Estimates from a network trained on simulations for known or invented materials (not calculations):

Rb2VS3 in Cmcm, #63; ML-HSE; estimated band gap 2.0 eV
Na2CeScTe4 in P21/c, #14; ML-HSE; estimated band gap 2.0 eV